Estimated by a model fitted to DFT

ML-predicted r2SCAN+rVV10 run on molybdenum(110)/MnP-structured platinum silicide (011) interface (remark: this method has passed no lab check, and failed one on pairs that react) finished: interfacial work of separation = 3.83 J/m^2
ML-predicted r2SCAN+rVV10 run on Pm-3m TiIr3(100) on R-3 CaSnO3(10-14) (remark: this method failed a lab check: work of separation) finished: interfacial work of separation = 2.66 J/m^2
ML-predicted r2SCAN+rVV10 run on Pd(111) on NaF(001) (rock salt structure) (remark: this method failed a lab check: a work of adhesion's change between two substrates) finished: interfacial work of separation = 0.47 J/m^2
ML-predicted r2SCAN+rVV10 run on Pnma iron carbide (010)/Ibam Ti6Ge5(110) finished: interfacial work of separation = 4.01 J/m^2
ML-predicted r2SCAN+rVV10 run on Fm-3m Cs2PtCl6(100) on F-43m BeSe(100) finished: interfacial work of separation = 0.36 J/m^2
ML-predicted r2SCAN+rVV10 run on Pnma SrHfO3(010) on I41/a BaWO4(001) finished: interfacial work of separation = 1.5 J/m^2
ML-predicted r2SCAN+rVV10 run on P63/mmc manganese arsenide (10-10)/Pm-3m ScPd3(111) finished: interfacial work of separation = 2.28 J/m^2
ML-predicted r2SCAN+rVV10 run on Fm-3m palladium(100)/Pnma iron carbide (110) finished: interfacial work of separation = 4.11 J/m^2
ML-predicted r2SCAN+rVV10 run on P63/mmc TaS2(0001) on Pm-3m YZn(111) finished: interfacial work of separation = 2.44 J/m^2
ML-predicted r2SCAN+rVV10 run on P4/nmm CaHI(001) on P-4m2 InGaAs2(001) [zincblende (100)] finished: interfacial work of separation = 0.34 J/m^2
ML-predicted r2SCAN+rVV10 run on Im-3m tungsten(111)/P-3m1 SrMg2As2(0001) (remark: this method failed a lab check: work of separation) finished: interfacial work of separation = 2.87 J/m^2
ML-predicted r2SCAN+rVV10 run on P4/mmm TiAl(001) on I4/mcm Ta2B(101) finished: interfacial work of separation = 4.89 J/m^2
ML-predicted r2SCAN+rVV10 run on I4/mmm praseodymium oxytelluride (103)/Pnma tin selenide (100) finished: interfacial work of separation = 0.55 J/m^2
ML-predicted r2SCAN+rVV10 run on P42/mnm Ti2N(210) on Pm-3m PrHg(110) finished: interfacial work of separation = 2.28 J/m^2
ML-predicted r2SCAN+rVV10 run on Pnma Ir3Si4(100)/P63/mmc titanium(10-10) finished: interfacial work of separation = 4.47 J/m^2
ML-predicted r2SCAN+rVV10 run on P63/mmc thallium(10-11)/Pnma hafnium monosilicide (001) finished: interfacial work of separation = 1.42 J/m^2
ML-predicted r2SCAN+rVV10 run on P42/nmc zirconia(100)/P-3m1 SrZn2P2(0001) finished: interfacial work of separation = 1.24 J/m^2
ML-predicted r2SCAN+rVV10 run on Fm-3m mercuric fluoride (111)/P4/mmm potassium tetrachloropalladate(II) (100) finished: interfacial work of separation = 0.35 J/m^2
ML-predicted r2SCAN+rVV10 run on Pmmn Cu3Sn(100)/Ibam V6Si5(010) finished: interfacial work of separation = 2.72 J/m^2
ML-predicted r2SCAN+rVV10 run on Mo(110) on Cu2O(111) (cuprite structure) (remark: this method failed a lab check: a work of adhesion's change between two substrates) finished: interfacial work of separation = 3.01 J/m^2
ML-predicted r2SCAN+rVV10 run on P63/mcm Ta5N6(0001) on Pnma GeS(100) (remark: this method failed a lab check: work of separation) finished: interfacial work of separation = 2.07 J/m^2
ML-predicted r2SCAN+rVV10 run on Fm-3m platinum(100)/I4/mmm indium(110) finished: interfacial work of separation = 3.83 J/m^2
ML-predicted r2SCAN+rVV10 run on Fm-3m triiron silicide (111)/Pm-3m PaIr3(100) finished: interfacial work of separation = 5.11 J/m^2
ML-predicted r2SCAN+rVV10 run on Fd-3m MgAl2O4(110) on Fm-3m RbH(110) finished: interfacial work of separation = 1.03 J/m^2
ML-predicted r2SCAN+rVV10 run on P-6m2 tungsten mononitride (0001)/P4/mmm NbIr(100) finished: interfacial work of separation = 6.03 J/m^2
ML-predicted r2SCAN+rVV10 run on Pm-3m TiRe(100)/Pca21 PtGeSe(100) (remark: this method failed a lab check: work of separation) finished: interfacial work of separation = 3.39 J/m^2
ML-predicted r2SCAN+rVV10 run on Pm-3n Nb3Pt(111)/Fm-3m titanium carbide (100) finished: interfacial work of separation = 3.26 J/m^2
ML-predicted r2SCAN+rVV10 run on R-3m antimony(0001)/I4/mcm dimolybdenum boride (101) finished: interfacial work of separation = 2.47 J/m^2
ML-predicted r2SCAN+rVV10 run on P63/mmc Tl(10-10) on Pnma ZrGe(010) finished: interfacial work of separation = 1.37 J/m^2
ML-predicted r2SCAN+rVV10 run on Im-3m potassium(110)/Fd-3m LuRh2(100) finished: interfacial work of separation = 1.27 J/m^2
ML-predicted r2SCAN+rVV10 run on Pnma tin monosulfide (100)/F-43m silicon carbide (110) finished: interfacial work of separation = 1.52 J/m^2
ML-predicted r2SCAN+rVV10 run on Im-3m lithium(110)/P63/mmc ZrNi3(10-11) finished: interfacial work of separation = 2.65 J/m^2